Q: What does ML-r2SCAN give for orthorhombic Cu4 La3 Zn4 [Immm]?
A: The ε″ (interband, 2 eV) is 12.4.

Task: estimate the ML-HSE06 result for Li3ZrV3Pb4O16 [P-1].
Answer: estimated smallest direct gap 3.78 eV

Task: estimate the ML-r²SCAN+rVV10 result for a-HfSrScON (28.8 at.% Hf, 6.2 at.% Sr, 6.2 at.% Sc, 30.6 at.% O and 28.3 at.% N) (remark: a learned potential made the glass).
Answer: average number of nearest neighbors per cation 5.73

Task: estimate the ML-r2SCAN result for orthorhombic Hf1 O3 Tl2 [Fdd2].
Answer: electron-polaron mass m_pol 0.82 m_e